formula; symmetry; functional; result
TaW(001); Cmme, No. 67; ML-DFT-r2SCAN; meta-GGA (r2SCAN) adsorption energy for *S -3.40 eV
antiperovskite InNTi₃(100); -; an ML model of the study of adsorption in HSE06 (starting from r²SCAN's structures); adsorption energy E_ads of Cl at the HSE06 level -2.64 eV